Machine-learning estimates, not calculations

| Compound | Symmetry | Case | Functional | Result |
|---|---|---|---|---|
| GaN (gallium nitride) | - | yttrium-iron pair (Y(Ga)–Feᵢ) | ML-predicted HSE06 | binding energy Eb (positive means attraction) for (Y(Ga)-Feᵢ) (q = +2) from Y(Ga) (q = 0) + Feᵢ (q = +2) 0.28 eV |
| alpha-quartz silica | P3₂21 | beryllium-oxygen pair (Be(Si)–Oᵢ) | ML-estimated HSE06 | binding energy Eb (positive means attraction) for (Be(Si)-Oᵢ) (q = -4) from Be(Si) (q = -2) + Oᵢ (q = -2) -2.61 eV |
| wurtzite AlN | P63mc | As on N's site next to P on N's site | ML-estimated HSE06 | binding energy Eb (positive means attraction) for Fermi level at the conduction band minimum 0 eV |
| h-BN | P63/mmc | C on B's site next to Mg on B's site | ML-HSE06 | binding energy Eb (positive means attraction) for Fermi level in the middle of the gap 1.95 eV |